# Surrogate-model predictions for real and hypothetical materials (not calculations)

According to ML-DFT (r2SCAN), CrY6Ge2S14 (P1, no. 1) (at 300 K) has an isotopically pure lattice thermal conductivity of 1.36 W/(m K).
At the ML-DFT (r2SCAN) level, the barium zinc nitride BaZn2N2 (I4/mcm, no. 140) (at 300 K) shows an isotopically pure lattice thermal conductivity of 4.4 W/(m K).
According to ML-DFT (r2SCAN), LaCaCuSbO6 (Pc, no. 7) has a mean lattice thermal conductivity with one isotope of each element at 300 K by the Boltzmann equation in r2SCAN of 2.90 W/(m K).
At the ML-DFT (r2SCAN) level, Rb2LiSn4 intermetallic (P-1, no. 2) (at 300 K) shows an isotopically pure lattice thermal conductivity of 0.38 W/(m K).
At the ML-DFT (r2SCAN) level, the lutetium gallium oxide LuGaO3 (Pnma, no. 62) (temperature: 300) shows a mean lattice thermal conductivity with one isotope of each element at 300 K by the Boltzmann equation in r2SCAN of 6.1 W/(m K).
At the ML-r²SCAN+rVV10 level, the sodium uranium selenide Na5USe5 (C2/m, no. 12) (at 300 K) shows an isotopically pure lattice thermal conductivity of 1.99 W/(m K).
At the ML-DFT (r2SCAN) level, W2Pd3Gd6Sr3O24 (Cmcm, no. 63) shows a mean lattice thermal conductivity with one isotope of each element at 300 K by the Boltzmann equation in r2SCAN of 3.19 W/(m K).
At the ML-r²SCAN+U level, RaMnO3 (P63/mmc) (at 300 K) shows an isotopically pure lattice thermal conductivity of 10.4 W/(m K).
At the ML-DFT (r2SCAN) level, the barium aluminum nitride Ba3Al3N5 (P-1, no. 2) shows a mean lattice thermal conductivity with one isotope of each element at 300 K by the Boltzmann equation in r2SCAN of 3.7 W/(m K).
At the ML-DFT (r2SCAN) level, the cadmium zinc sulfide CdZnS2 (Pna21, no. 33) (at 300 K) shows an isotopically pure lattice thermal conductivity of 9.3 W/(m K).
At the ML-DFT (r2SCAN) level, the zinc gallium oxide Zn2Ga2O5 (R3m, no. 160) shows a mean lattice thermal conductivity with one isotope of each element at 300 K by the Boltzmann equation in r2SCAN of 10.6 W/(m K).
According to ML-r²SCAN+U, the barium terbium nickel oxide BaTb2NiO5 (Immm, no. 71) (at 300 K) has an isotopically pure lattice thermal conductivity of 3.3 W/(m K).